Estimates for ideal, clean interfaces

Within ML-estimated r2SCAN+rVV10, ScPdSb(110) (F-43m) on RbLaSe2(10-14) (R-3m) is found to have a work of separation of 0.8 J/m².